Machine-learning estimates, not calculations

crystal & functional & remark & work of interfacial separation [J/m2] \\
\hline
NdMg$_2$(111) (Fd$\bar{3}$m) on a DyCl$_3$(001) (Cmcm) substrate & ML-estimated r2SCAN+rVV10 & this method failed a lab check: work of separation & 1.15 \\
P63/mmc Ti3Al(20-21) on P-6m2 MoC(11-20) & ML-estimated r2SCAN+rVV10 & - & 5.29 \\